Surrogate-model predictions

bixbyite In2O3, molybdenum at an indium site paired with tungsten on the indium site; ML-predicted HSE06; pair binding energy for a Fermi level at mid-gap -2.19 eV
Al2O3 (space group C2/m), Ru migration by the interstitial mechanism, θ-phase, charge 0; estimated r2SCAN; long-range migration barrier 0.65 eV
CuAu-I ordered InGaAs2 (space group P-4m2), complex of the Ga_As substitutional defect and one Ge atom in place of a host In atom at nearest-neighbour separation, an ordered alloy; surrogate HSE06 (remark: shallow levels aren't counted); thermodynamic charge transition level (0/-1) from the valence band 0.26 eV
molybdenite (MoS2) (space group P63/mmc), complex of an As atom occupying a Mo site and a Ge_Mo substitution; ML-predicted HSE06; pair binding energy (As_Mo(0) + Ge_Mo(0) → As_Mo–Ge_Mo(0)) 0.28 eV
fluorite CaF2, mobile interstitial Ni in charge state +1; ML-r2SCAN; energy barrier for diffusion (excluding formation) 1.6 eV
BeO, +2 state of the Se interstitial, wurtzite; ML-r2SCAN; activation energy for migration 1.9 eV
Hf0.5Zr0.5O2 in hafnia's polar orthorhombic form, with Hf and Zr in alternate (001) planes, Hf on the O sublattice next to one La atom in place of a host Zr atom; estimated HSE06; binding energy (positive if they attract) (Hf_O(+6) + La_Zr(-1) → Hf_O–La_Zr(+5)) 1.65 eV
wurtzite GaN, complex of Hf substituting for Ga and one Cl atom in place of a host N atom at nearest-neighbour separation; surrogate HSE06; neutral-state association energy 0.17 eV
monoclinic HfO2, nearest-neighbor pair of S replacing an O atom and Be substituting for Hf; surrogate HSE06; binding energy of the pair in charge state 0 3.2 eV
4H-SiC, K_i defect paired with a single N atom replacing C at nearest-neighbour distance; ML-HSE06; binding energy for N_C(+1) + K_i(+1) + 2 e⁻ → N_C–K_i(0) 0.43 eV
hexagonal La2O3, nearest-neighbour configuration of Zr occupying one La site and one Ti atom in place of a host La atom; surrogate HSE06 (remark: shallow levels aren't counted); -1/-2 ionization level above the VBM 4.82 eV
diamond cubic Si, extra, interstitial Cl atom beside an Au_Si substitution; ML-estimated HSE06 (remark: shallow levels aren't counted); 0/-1 thermodynamic level (from VBM) 0.88 eV
wurtzite AlN, Fe at an Al site next to an Y_Al substitution; ML-HSE06 (remark: shallow levels aren't counted); distance of the 0/-1 level below the conduction band 2.28 eV
BAs, +2 state of Sr in interstitial configuration, zinc-blende; ML-estimated HSE06; migration enthalpy 2 eV
antiferrodistortive SrTiO3, In_Sr-Mo_Ti complex; estimated HSE06 (remark: shallow levels aren't counted); location of ε(+2/+1) above the valence band edge 3.04 eV
Si3N4, Te_N bound to a nearest-neighbour N vacancy [+2], β-phase; estimated r2SCAN; hopping barrier for long-range diffusion 4.95 eV
ZnS, mobile interstitial Ni with charge +2, zinc-blende; ML-r2SCAN; rate-limiting migration barrier 0.7 eV
MgO (space group Fm-3m), complex of Ga in place of one Mg atom and a Cl interstitial; surrogate HSE06 (remark: shallow levels aren't counted); +1/0 ionization level above the VBM 3.75 eV
GeO2 (space group P42/mnm), Fe atom at an interstitial site in charge state 0, rutile; ML-estimated HSE06; migration barrier 0.37 eV
Cu2O, interstitially diffusing Ga in the +3 charge state, cuprite; estimated r2SCAN; energy barrier for diffusion (excluding formation) 0.56 eV
c-BN, Re_B-Se_N complex; ML-HSE06; binding energy of the pair in charge state -1 2.26 eV
zinc-blende GaAs, single Ga atom replacing As as a nearest neighbour of one K atom in place of a host Ga atom; ML-estimated HSE06; binding energy associated with Ga_As(+1) + K_Ga(0) → Ga_As–K_Ga(+1) 1.32 eV
cubic Sc2O3, one F atom in place of a host O atom as a nearest neighbour of Be on the Sc sublattice; surrogate HSE06; binding energy with the Fermi level at mid-gap 0.84 eV
hafnon, HfSiO4, B on Si's site next to Na on Hf's site; surrogate HSE06; neutral complex dissociation energy 1.32 eV